Estimates from a network trained on simulations for real and hypothetical materials (not first-principles results):

Fr2PdH4 in P42/mnm by ML-r2SCAN+rVV10 -> average lattice thermal conductivity κ$_L$ at 300 K without isotope scattering (Boltzmann transport equation, r2SCAN) 1.34 W m⁻¹ K⁻¹